A fitted model's guesses (not first-principles results):

With ML-r2SCAN+U, we obtain for CuPt2VO7 (space group P-1) (remark: without LO-TO splitting) a top zone-centre optical mode of 765 cm-1.

With ML-DFT-r2SCAN, we obtain for Ca9Mg6Cu6Sb8S4 (space group P-3m1) (remark: without LO-TO splitting) a top zone-centre optical mode of 349 cm-1.

Calculations on Al2Cr4Se9 (aluminum chromium selenide) (space group P-3c1) with ML-r2SCAN+rVV10 (remark: without LO-TO splitting) yield a top zone-centre optical mode of 329 cm-1.

Calculations on CaLa2RhO6 (calcium lanthanum rhodium oxide) (space group P21/c) with ML-PBEsol+U (remark: without LO-TO splitting) yield a top zone-centre optical mode of 639 cm-1.

With ML-r2SCAN+rVV10, we obtain for PtGaSe (platinum gallium selenide) (space group P21/c) (remark: without LO-TO splitting) a top zone-centre optical mode of 279 cm-1.

With ML-r2SCAN+U, we obtain for IrGe (iridium germanide) (space group Pnma) (remark: without LO-TO splitting) a top zone-centre optical mode of 260 cm-1.

Calculations on VGdP4O12 (space group Cmmm) with ML-r2SCAN0 (remark: without LO-TO splitting) yield a top zone-centre optical mode of 1335 cm-1.

With ML-r2SCAN+rVV10, we obtain for Sc3Nb3AuBr2F21 (space group Cmce) (remark: without LO-TO splitting) a top zone-centre optical mode of 714 cm-1.

Calculations on Sc6Ga2O (scandium gallium oxide) (space group Fm-3m) with ML-DFT-r2SCAN (remark: without LO-TO splitting) yield a top zone-centre optical mode of 410 cm-1.

With ML-DFT-r2SCAN, we obtain for BaMgF4 (barium magnesium fluoride) (space group Cmc21) (remark: without LO-TO splitting) a top zone-centre optical mode of 522 cm-1.

Calculations on Al5O15As3 (space group P-4n2) with ML-DFT-r2SCAN (remark: without LO-TO splitting) yield a top zone-centre optical mode of 1054 cm-1.

Calculations on K2Na4Co2O5 (potassium sodium cobalt oxide) (space group P42/mnm) with ML-r2SCAN+U (remark: without LO-TO splitting) yield a top zone-centre optical mode of 682 cm-1.

Calculations on RaGeF6 (space group R-3) with ML-r2SCAN0 (remark: without LO-TO splitting) yield a top zone-centre optical mode of 642 cm-1.

Calculations on NbPbBaRbO6 (space group Pc) with ML-DFT-r2SCAN (remark: without LO-TO splitting) yield a top zone-centre optical mode of 773 cm-1.

With ML-DFT-r2SCAN, we obtain for HgTh3Li2SbSe7 (space group P-3m1) (remark: without LO-TO splitting) a top zone-centre optical mode of 281 cm-1.

With ML-DFT-r2SCAN, we obtain for Ag4(SeO4)I2 (space group Pna21) (remark: without LO-TO splitting) a top zone-centre optical mode of 802 cm-1.

Calculations on Ca3LaAs3 (calcium lanthanum arsenide) (space group Pnma) with ML-DFT-r2SCAN (remark: without LO-TO splitting) yield a top zone-centre optical mode of 234 cm-1.

Calculations on CaTeO4 (space group I41/amd) with ML-DFT-r2SCAN (remark: without LO-TO splitting) yield a top zone-centre optical mode of 854 cm-1.

Calculations on KGe3O10F (space group P32) with ML-DFT-r2SCAN (remark: without LO-TO splitting) yield a top zone-centre optical mode of 1071 cm-1.

With ML-DFT-r2SCAN, we obtain for BaSiWO6 (space group P21/c) (remark: without LO-TO splitting) a top zone-centre optical mode of 1057 cm-1.

With ML-DFT-r2SCAN, we obtain for Ga2MgGeO6 (space group R-3m) (remark: without LO-TO splitting) a top zone-centre optical mode of 782 cm-1.

With ML-DFT-r2SCAN, we obtain for TiCa2GeO6 (space group P21/c) (remark: without LO-TO splitting) a top zone-centre optical mode of 798 cm-1.

Calculations on ScYV2O6 (scandium yttrium vanadium oxide) (space group P1) with ML-r2SCAN+U (remark: without LO-TO splitting) yield a top zone-centre optical mode of 661 cm-1.

With ML-r2SCAN+U+rVV10, we obtain for KScPuCl6 (potassium scandium plutonium chloride) (space group P-31c) (remark: without LO-TO splitting) a top zone-centre optical mode of 298 cm-1.

With ML-DFT-r2SCAN, we obtain for SmGd2ScO6 (samarium gadolinium scandium oxide) (space group P1) (remark: without LO-TO splitting) a top zone-centre optical mode of 604 cm-1.

With ML-r2SCAN+rVV10, we obtain for Sr2BeBiTe3As3 (space group C2/c) (remark: without LO-TO splitting) a top zone-centre optical mode of 584 cm-1.

Calculations on Mg3Cu2O5 (space group Cmce) with ML-DFT-r2SCAN (remark: without LO-TO splitting) yield a top zone-centre optical mode of 622 cm-1.

With ML-DFT-r2SCAN, we obtain for Ti4TaN4 (titanium tantalum nitride) (space group I4/m) (remark: without LO-TO splitting) a top zone-centre optical mode of 617 cm-1.

With ML-DFT-r2SCAN, we obtain for Ba2HoReO6 (barium holmium rhenium oxide) (space group P21/m) (remark: without LO-TO splitting) a top zone-centre optical mode of 803 cm-1.

With ML-r2SCAN+rVV10, we obtain for the Ir-Bi compound IrBi3 (space group Pnma) (remark: without LO-TO splitting) a top zone-centre optical mode of 177 cm-1.

With ML-r2SCAN+U, we obtain for Sr2CoHfO6 (strontium cobalt hafnium oxide) (space group Fm-3m) (remark: without LO-TO splitting) a top zone-centre optical mode of 803 cm-1.

With ML-DFT-r2SCAN, we obtain for K2MgC2O6 (space group R-3) (remark: without LO-TO splitting) a top zone-centre optical mode of 1441 cm-1.